Surrogate-model predictions

- Ca3SnO(100) grown on LaP(100): estimated r²SCAN+rVV10 separation work 0.9 J/m^2
- SrP(10-10) grown on Mg2GeO4(110): estimated r²SCAN+rVV10 separation work 2.4 J/m^2
- R-3m PtTe(0001) on R-3m RbLuO2(10-14): estimated r²SCAN+rVV10 (remark: this method failed a lab check: work of separation) separation work 0.5 J/m^2
- Cu3Au(111)/SnO2-ended cubic perovskite-structured BaSnO3(001) interface: estimated r²SCAN+rVV10 (remark: this method failed a lab check: a work of adhesion's change between two substrates) ideal work of separation (W_sep) 1.4 J/m^2
- Mg(0001)/C(110) (diamond type) interface: estimated r²SCAN+rVV10 (remark: this method failed its lab check) ideal work of separation (W_sep) 2.9 J/m^2
- Pm-3m CuAu3(100) on P-43m Cu3NbSe4(100): estimated r²SCAN+rVV10 (remark: this method failed a lab check: work of separation) separation work 1.4 J/m^2
- Zr3O(0001) grown on Pd3Sn(100): estimated r²SCAN+rVV10 separation work 4.9 J/m^2
- Th(111) grown on Ba2ZrS4(001): estimated r²SCAN+rVV10 (remark: this method failed a lab check: work of separation) separation work 1 J/m^2
- Rh(001) on Al2O3(11−20) (corundum structure): estimated r²SCAN+rVV10 (remark: this method failed a lab check: a work of adhesion's change between two substrates) ideal work of separation (W_sep) 1.6 J/m^2
- TiPtGe(100) grown on RbI(100): estimated r²SCAN+rVV10 separation work 0.6 J/m^2
- P6/mmm NbAu2(10-10) on R-3m KErS2(10-14): estimated r²SCAN+rVV10 (remark: this method failed a lab check: work of separation) separation work 1.7 J/m^2
- CoB(110) grown on ScPd3(100): estimated r²SCAN+rVV10 separation work 4 J/m^2
- Nb(110) grown on YCuO2(10-10): estimated r²SCAN+rVV10 (remark: this method failed a lab check: work of separation) separation work 2.2 J/m^2
- P6222 NbSi2(0001) on P63/mmc Mg(0001): estimated r²SCAN+rVV10 separation work 2.1 J/m^2
- Cr3C2(001) grown on AgAlSe2(101): estimated r²SCAN+rVV10 (remark: this method failed a lab check: work of separation) separation work 2.1 J/m^2
- YSe(100) grown on Fe3Si(110): estimated r²SCAN+rVV10 separation work 1.7 J/m^2
- Pd3B(001) grown on Pd4Se(110): estimated r²SCAN+rVV10 separation work 3.3 J/m^2
- TiSi2(001) (Cmcm) grown on SrWO4(101): estimated r²SCAN+rVV10 (remark: this method failed a lab check: work of separation) separation work 0.7 J/m^2
- Sn(110) grown on Ca2Pt3O8(0001): estimated r²SCAN+rVV10 (remark: this method failed a lab check: work of separation) separation work 1.1 J/m^2
- Pt3Si(10-1) grown on Mg2Si(110): estimated r²SCAN+rVV10 (remark: this method failed a lab check: work of separation) separation work 2.9 J/m^2
- Sr(0001) grown on hexagonal Si3N4(10-10): estimated r²SCAN+rVV10 (remark: this method failed a lab check: work of separation) separation work 2.5 J/m^2
- I4/mcm Mo5Si3(110) on Cmcm SrSn(010): estimated r²SCAN+rVV10 separation work 1.5 J/m^2
- V(110)/rock salt-structured LiCl(110) interface: estimated r²SCAN+rVV10 (remark: this method failed a lab check: a work of adhesion's change between two substrates) ideal work of separation (W_sep) 0.8 J/m^2
- AgScSe2(0001) grown on Ge(111): estimated r²SCAN+rVV10 separation work 1 J/m^2
- P63/mmc Zr2InN(0001) on I4/mcm Nb5Si3(101): estimated r²SCAN+rVV10 separation work 3.9 J/m^2
- Re(10-10) grown on LuRh2(111): estimated r²SCAN+rVV10 separation work 4.6 J/m^2
- SrMg2Sb2(0001) grown on Li2O(111): estimated r²SCAN+rVV10 separation work 0.6 J/m^2
- TaN(10-11) (P-6m2) grown on SrZn2P2(10-11): estimated r²SCAN+rVV10 (remark: this method failed a lab check: work of separation) separation work 2.3 J/m^2
- Lu(10-11) grown on HgIn(10-14): estimated r²SCAN+rVV10 separation work 2.6 J/m^2
- FeNi(101) grown on Rb2PtS2(011): estimated r²SCAN+rVV10 (remark: this method failed a lab check: work of separation) separation work 0.9 J/m^2
- P63/mmc Lu(0001) on P212121 BaSiO3(001): estimated r²SCAN+rVV10 (remark: this method failed a lab check: work of separation) separation work 1.2 J/m^2
- Zr(10-10) grown on Mo5Si3(100): estimated r²SCAN+rVV10 separation work 4.4 J/m^2